Surrogate-model predictions

Task: estimate the ML-estimated HSE06 hybrid DFT result for a zinc self-interstitial next to substitutional tin on the zinc site in wurtzite zinc oxide (P6_3mc).
Answer: E_bind (E_F = E_v + E_g/2, positive means attraction) -1.9 eV

Q: What does estimated HSE06 hybrid DFT give for substitutional zinc on the aluminum site next to substitutional yttrium on the aluminum site in theta-aluminum oxide?
A: The E_bind (Y_Al× + Zn_Al′ → (Y_Al–Zn_Al)′, positive means attraction) is 0.08 eV.

Task: estimate the ML-predicted r2SCAN meta-GGA result for antimony interstitial migration in zinc blende ZnTe (q=-1).
Answer: migration barrier 0.71 eV

Q: What does ML-predicted HSE06 hybrid DFT give for substitutional silicon on the oxygen site next to substitutional nitrogen on the oxygen site in rutile tin dioxide?
A: The E_bind (neutral defects, positive means attraction) is 1.72 eV.

Task: estimate the ML-predicted HSE06 hybrid DFT result for an interstitial lithium atom next to a substitutional nitrogen impurity in carbon (Fd-3m).
Answer: E_bind (p-type limit, E_F = E_v, positive means attraction) -0.99 eV

Q: What does surrogate HSE06 hybrid DFT give for a substitutional selenium impurity next to a substitutional chlorine impurity in diamond cubic silicon?
A: The E_bind (Cl_Si× + Se_Si× → (Cl_Si–Se_Si)×, positive means attraction) is 2.4 eV.

Q: What does ML-predicted HSE06 hybrid DFT give for an interstitial sodium atom next to substitutional silicon on the yttrium site in cubic yttria (Ia-3)?
A: The E_bind (neutral defects, positive means attraction) is 1.97 eV.

Q: What does surrogate HSE06 hybrid DFT give for a zinc-on-indium antisite defect next to substitutional phosphorus on the oxygen site in IGZO (P2/m) (ordered alloy phase) (remark: shallow levels aren't counted)?
A: The (0/−) defect level above the top of the valence band is 2.39 eV.

Q: What does surrogate HSE06 hybrid DFT give for substitutional scandium on the hafnium site next to substitutional lithium on the hafnium site in ferroelectric orthorhombic hafnia?
A: The E_bind (neutral defects, positive means attraction) is 0.96 eV.

Task: estimate the ML-predicted HSE06 hybrid DFT result for substitutional tellurium on the carbon site next to substitutional magnesium on the silicon site in 4H-silicon carbide (P6_3mc).
Answer: E_bind (Mg_Si× + Te_C•• → (Mg_Si–Te_C)••, positive means attraction) 1.62 eV

Q: What does surrogate HSE06 hybrid DFT give for substitutional titanium on the germanium site next to substitutional fluorine on the oxygen site in α-quartz germania (P3_121)?
A: The E_bind (neutral defects, positive means attraction) is 0.34 eV.

Task: estimate the ML-estimated HSE06 hybrid DFT result for substitutional molybdenum on the gallium site next to substitutional boron on the gallium site in wurtzite gallium nitride (remark: shallow levels aren't counted).
Answer: (2+/+) defect level below the bottom of the conduction band 1.64 eV

Q: What does ML-HSE06 hybrid DFT give for an interstitial potassium atom next to substitutional carbon on the cerium site in cubic cerium dioxide?
A: The E_bind (C_Ce′′′′ + K_i• → (C_Ce–K_i)′′′, positive means attraction) is 1.69 eV.

Q: What does ML-predicted HSE06 hybrid DFT give for substitutional tantalum on the zirconium site next to substitutional calcium on the hafnium site in HZO (Pc) (ordered alloy phase) (remark: shallow levels aren't counted)?
A: The (−/2−) defect level above the top of the valence band is 5.02 eV.

Task: estimate the ML-HSE06 hybrid DFT result for substitutional hafnium on the aluminum site next to substitutional cadmium on the lanthanum site in rhombohedral LAO (R-3c) (remark: shallow levels aren't counted).
Answer: (+/0) defect level above the top of the valence band 0.41 eV

Task: estimate the surrogate HSE06 hybrid DFT result for substitutional selenium on the oxygen site next to substitutional gallium on the silicon site in alpha-quartz silica (P3_221).
Answer: E_bind (Ga_Si′ + Se_O× → (Ga_Si–Se_O)′, positive means attraction) 0.52 eV

Q: What does ML-HSE06 hybrid DFT give for a selenium vacancy defect next to substitutional iron on the zinc site in zinc blende ZnSe (remark: shallow levels aren't counted)?
A: The (2+/0) defect level below the bottom of the conduction band is 1.11 eV.

Q: What does estimated HSE06 hybrid DFT give for an aluminum self-interstitial next to substitutional hafnium on the aluminum site in wurtzite aluminum nitride (P6_3mc)?
A: The E_bind (Hf_Al• + Al_i• → (Hf_Al–Al_i)••, positive means attraction) is 0.32 eV.

Q: What does surrogate HSE06 hybrid DFT give for an interstitial oxygen atom next to a phosphorus vacancy defect in zinc blende gallium phosphide (F-43m) (remark: shallow levels aren't counted)?
A: The (+/−) defect level below the bottom of the conduction band is 1.01 eV.

Task: estimate the surrogate r2SCAN meta-GGA result for vacancy-assisted diffusion of substitutional lanthanum on magnesium sites in rock salt magnesium oxide (q=-1).
Answer: migration barrier 2.92 eV

Q: What does ML-estimated r2SCAN meta-GGA give for vacancy-assisted diffusion of substitutional hafnium on nickel sites in fcc nickel?
A: The migration barrier is 1.37 eV.

Task: estimate the ML-r2SCAN meta-GGA result for vacancy-assisted diffusion of substitutional zirconium on gallium sites in zinc blende gallium antimonide (q=0).
Answer: migration barrier 1.86 eV

Task: estimate the estimated r2SCAN meta-GGA result for rhenium interstitial migration in β-gallium(III) oxide (q=+3).
Answer: migration barrier 1.37 eV

Q: What does estimated HSE06 hybrid DFT give for an interstitial chromium atom next to substitutional chlorine on the oxygen site in bixbyite indium(III) oxide (Ia-3)?
A: The E_bind (Cl_O• + Cr_i•• → (Cl_O–Cr_i)•••, positive means attraction) is -0.79 eV.

Q: What does ML-estimated HSE06 hybrid DFT give for an interstitial nitrogen atom next to substitutional germanium on the molybdenum site in 2H-molybdenum disulphide (P6_3/mmc)?
A: The E_bind (neutral defects, positive means attraction) is 1.38 eV.

Q: What does ML-r2SCAN meta-GGA give for vanadium interstitial migration in tetragonal tin monoxide (q=+3)?
A: The migration barrier is 0.93 eV.

Task: estimate the surrogate HSE06 hybrid DFT result for Zn on Si's site next to interstitial H in Si2N2O (Cmc21).
Answer: E_bind (Zn_Si× + H_i• → (Zn_Si–H_i)•, positive means attraction) 0.86 eV

Task: estimate the ML-predicted r2SCAN meta-GGA result for beryllium interstitial migration in ordered zinc blende SiGe (q=0).
Answer: migration barrier 0.71 eV

Q: What does ML-HSE06 hybrid DFT give for Fe on Be's site next to Nb on Be's site in wurtzite BeO (P63mc)?
A: The E_bind (Fe_Be× + Nb_Be• → (Fe_Be–Nb_Be)•, positive means attraction) is 0.53 eV.

Task: estimate the surrogate HSE06 hybrid DFT result for an interstitial copper atom next to substitutional carbon on the sulfur site in tungstenite (tungsten disulfide) (P6_3/mmc) (remark: shallow levels aren't counted).
Answer: (0/−) defect level above the top of the valence band 0.46 eV

Q: What does ML-predicted HSE06 hybrid DFT give for an interstitial manganese atom next to substitutional sulfur on the nitrogen site in β-silicon nitride?
A: The E_bind (S_N× + Mn_i× → (S_N–Mn_i)×, positive means attraction) is 1.31 eV.

Task: estimate the ML-estimated HSE06 hybrid DFT result for an interstitial hydrogen atom next to substitutional rhenium on the zirconium site in monoclinic zirconium dioxide.
Answer: E_bind (neutral defects, positive means attraction) 1.47 eV